{"formula": "stack of two PbAs₂Te₄ monolayers", "xc": "ML-r²SCAN+rVV10", "remark": "this method failed a lab check", "ideal work of separation [J/m²]": 0.342}
{"formula": "Sc2SnSe4", "sg": "Fd-3m", "case": "Sn on Se's site, in the growth that favours it most", "xc": "ML-r²SCAN+rVV10 with HSE06 band edges", "remark": "further charges may be stable", "defect formation energy with EF halfway between the VBM and CBM [eV]": 2.60}
{"formula": "YGaO₃/Na₀.₅Ag₀.₅SbO₃, strained to LSAT (001)", "xc": "an ML model of a dielectric-dependent hybrid+SOC", "remark": "this method failed a lab check", "valence band step from Na₀.₅Ag₀.₅SbO₃ to YGaO₃ [eV]": -0.90}
{"formula": "Co₂NiCu intermetallic", "sg": "No. 216", "xc": "ML-DFT-r2SCAN", "formation energy [eV/atom]": 0.05}
{"formula": "Rb₅Na₃Mo₄O₁₆ (rubidium sodium molybdenum oxide)", "sg": "No. 1", "case": "O interstitial (Oᵢ)", "xc": "ML-r²SCAN with HSE06 band edges", "remark": "further charges may be stable", "(0/1-) charge transition level above the VBM [eV]": 3.43}
{"formula": "Sc₃MgCu₄ intermetallic", "sg": "No. 166", "case": "(01-12) facet", "xc": "ML-DFT-r2SCAN", "work function Φ [eV]": 3.36}
{"formula": "Au₂ZnIn₂Se₅ (gold zinc indium selenide)", "sg": "No. 20", "case": "(101) facet", "xc": "ML-DFT-r2SCAN", "E_surf [J/m²]": 0.29}
{"formula": "copper", "case": "Si as a dilute alloying solute", "xc": "ML-DFT-r2SCAN", "ΔH_sol (elemental solute reference) [eV]": -0.22}
{"formula": "Pb(100) contact to 1L GeS", "xc": "ML-r²SCAN+rVV10", "unrelaxed interfacial cleavage energy [J/m²]": 0.42}
{"formula": "Ba6ScPd7Pt4", "sg": "C2/m", "xc": "ML-DFT-r2SCAN", "ωp [eV]": 2.25}
{"formula": "Bi₄FeAl₃O₁₂ (bismuth iron aluminum oxide)", "sg": "No. 161", "xc": "ML-r²SCAN+U", "predicted VBM–CBM gap [eV]": 2.70}
{"formula": "TaSbO₅", "sg": "No. 5", "case": "neutral O-site vacancy (VO), oxygen chemical potential at its upper limit", "xc": "ML-DFT-HSE06", "E_form [eV]": 2.53}
{"formula": "SrPd(CN)₄", "sg": "No. 87", "xc": "ML-r²SCAN+rVV10", "effective hole mass [m_0]": 3.20}
{"formula": "AgCdAlTe₃ (silver cadmium aluminum telluride)", "sg": "No. 20", "case": "(011) facet", "xc": "an ML model of the study of adsorption in HSE06+D4 (starting from r²SCAN+rVV10's structures)", "HSE06+D4 adsorption energy of sulfur [eV]": 0.09}
{"formula": "amorphous La oxynitride with 46% N", "xc": "ML-r²SCAN+rVV10", "remark": "a learned potential made the glass", "elastic modulus [GPa]": 64}
{"formula": "La₂Cd₄Se₆S (100)", "sg": "No. 42", "xc": "ML-r²SCAN+rVV10", "E_surf [J/m²]": 0.62}